Estimated by a model fitted to DFT

Crystal, Theory, Remark, Ideal work of separation [J/m^2]
anti-ThCr2Si2-type Gd₂BiO₂(001) on top of rhombohedral La₄Ti₃O₁₂(101̄4), ML-r2SCAN+rVV10, this method failed a lab check: work of separation, 2.11
body-centered tetragonal In(110) on top of cubic LuPd(110), ML-r2SCAN+rVV10, -, 1.94
cubic NbC(100) on top of bcc Li(110), ML-r2SCAN+rVV10, -, 1.75
Ccce AuSn4(010) on C2/m TaAs2(20-1), ML-r2SCAN+rVV10, -, 1.22
P63/mmc Zn(0001) on Cmcm Ta3N5(110), ML-r2SCAN+rVV10, this method failed a lab check: work of separation, 0.88
orthorhombic perovskite NaMgF₃(001) on top of cubic SiGe(110), ML-r2SCAN+rVV10, -, 0.93
tetragonal Mo₃B₂(100) on top of tetragonal CdGeAs₂(101), ML-r2SCAN+rVV10, this method failed a lab check: work of separation, 2.88
I4/mmm HfH2(112) on P4/nmm Ta2Se(001), ML-r2SCAN+rVV10, -, 1.26
Im-3m Cr(100) on P3121 GeO2(10-10), ML-r2SCAN+rVV10, this method failed a lab check: work of separation, 3.05
hexagonal Co(0001) on top of tetragonal TiSb₂(101), ML-r2SCAN+rVV10, -, 2.87
F-43m AlSb(100) on I4/mmm Ba2SnO4(001), ML-r2SCAN+rVV10, -, 1.39
cubic LaMg(100) on top of fluorite ThO₂(111), ML-r2SCAN+rVV10, this method failed a lab check: work of separation, 1